# ML estimates for known or invented materials

compound; space group; method; average longitudinal optical (LO) phonon energy [meV]
Mg2SiO4; Imma, #74; ML-DFT (r2SCAN); 93.3
SmGaS3; Pna21, #33; ML-DFT (r2SCAN); 33.0
Ca4In2TeAu2O11; Cmc21; ML-DFT (r2SCAN); 51.3
BeSb2; P21/m, #11; ML-r2SCAN+rVV10 and r2SCAN; 34.8
C8H20AlN3; P-1, #2; ML-r2SCAN+rVV10 and r2SCAN; 49.7
NaScSiO4; Pnma, #62; ML-DFT (r2SCAN); 76.6
Li4Al3Zr3O12Cl; P-43n, #218; ML-DFT (r2SCAN); 71.4
CaZnSe2; R3m, #160; ML-r2SCAN+rVV10 and r2SCAN; 30.0
LiZnGaSi3S3; C2/m; ML-DFT (r2SCAN); 37.9
Cs2CdO2; Ibam; ML-DFT (r2SCAN); 32.5
Ag3GeCl7; Cm, #8; ML-DFT (r2SCAN); 17.9
Mg8AlGa3Ag4Te16; I-42m; ML-DFT (r2SCAN); 28.0
KH2PO4; P31c, #159; ML-DFT (r2SCAN); 65.4
KZnSnHS3O12; C2/c, #15; ML-DFT (r2SCAN); 49.2
Cu2ZnSiS4; Pmn21; ML-DFT (r2SCAN); 41.4
As3PdPb4F25; Pm, #6; ML-DFT (r2SCAN); 29.8
Ge2Al2Se2S3; P-3m1; ML-r2SCAN+rVV10 and r2SCAN; 30.8
SrBa2O3; Immm, #71; ML-DFT (r2SCAN); 51.3
Rb2AgTaS4; Fddd; ML-r2SCAN+rVV10 and r2SCAN; 17.5
Y3Si6AgSe6S11; P63, #173; ML-DFT (r2SCAN); 30.5
Ca11Sc2CrGe10O36; P21/c; ML-DFT (r2SCAN); 69.4
AgIn3As2Se2; P-4m2; ML-DFT (r2SCAN); 23.8
Mo7SO16F16; P3m1; ML-r2SCAN+rVV10 and r2SCAN; 62.7
MgNiSe2; I4/m, #87; ML-r2SCAN+rVV10 and r2SCAN; 29.6
Mg2(CN2)F2; Pm, #6; ML-DFT (r2SCAN); 67.1
YScTe3; Ama2, #40; ML-r2SCAN+rVV10 and r2SCAN; 25.2
Ga2HgPd2Cl10; P-1; ML-DFT (r2SCAN); 19.3
KErO2; R-3m, #166; ML-DFT (r2SCAN); 61.6
AgGa5S8; F-43m, #216; ML-DFT (r2SCAN); 39.8
SrBeSiAg2S5O; C2/m, #12; ML-DFT (r2SCAN); 26.8
La30GaBO48; C2; ML-DFT (r2SCAN); 60.8
K2TiGe6O15; P-1; ML-DFT (r2SCAN); 58.6